- CaPdSb [P63/mmc, no. 194]: ML-r²SCAN+rVV10 cohesive energy 4.16 eV atom⁻¹
- AuW2Pt4 [Imm2, no. 44]: ML-DFT (r2SCAN) vibrational Helmholtz free energy at 200 K -5.6 meV atom⁻¹
- La8RhMn3Au4 [R-3m, no. 166]: ML-DFT (r2SCAN) visible light transmittance of a 10 nm film 32.2 %
- RbAg2FeV2O8 [P-3, no. 147]: ML-r²SCAN+U vibrational Helmholtz free energy at 600 K -83 meV atom⁻¹
- Sb(0001)–VC(110) interface: ML-r²SCAN+rVV10 interfacial distance 2.06 Å
- Ru5Au [C2/m]: ML-DFT (r2SCAN) energy of the lowest non-ferromagnetic order relative to the ferromagnetic state 0 meV per magnetic atom
- Hf3Fe4Ga7 [C2/m, no. 12]: ML-DFT (r2SCAN) largest principal value of ωp 2.85 eV
- Mn3Ni3BiP2 [P-62m, no. 189]: ML-DFT (r2SCAN) cohesive energy 3.97 eV atom⁻¹
- Bi2TeS2 [P2/c, no. 13]: ML-DFT (r2SCAN) largest frequency gap in the phonon band structure 8 cm-1
- Ta24In3Ga21Si4 [P4/m, no. 83]: ML-DFT (r2SCAN) bulk-to-shear modulus ratio 2.03
- TlInBrCl [R3m, no. 160]: ML-r²SCAN+rVV10 shifted to the HSE06 gap refractive index n (λ → ∞) 2.31
- GeAs3 [R-3m, no. 166]: ML-r²SCAN+rVV10 Im ε_inter at ħω = 2 eV 13.7